A machine-learned model estimated all of the following values to approximate the stated functional; they are not calculations or measurements. Some random noise has been added.

For the pairing energy (isolated neutral defects minus neutral pair, positive if bound) for substitutional Mg on the Si site and one Ni atom in an interstitial position in adjacent positions in the SiGe lattice, the surrogate HSE06 value is 1.30 eV.
With exchange and correlation described by surrogate r2SCAN, the relaxed adhesion energy (work per area to split the interface, minimized over which surface keeps the impurity) for a layer of In(101) on a substrate of VSi-ended V3Si(001) (A15 structure) with 3/4 ML of F sandwiched between them (remark: not checked against measurements) is 0.6 J/m2.
The table lists the surrogate r2SCAN segregation energy (final minus initial energy as the dopant leaves the semiconductor interior for the best interface site) for P on a host lattice site where Lu meets SiGe(001) (remark: an idealized interface) as -2.3 eV.
Surrogate r2SCAN+rVV10 work of adhesion (energy per area to part the interface into relaxed surfaces, leaving the impurity where the energy is lower) for V(110) on TeO2(101) (paratellurite structure) with 1/3 ML of Mn where the two meet (remark: this method failed a lab check: a work of adhesion's change between two substrates): 4.3 J/m2.
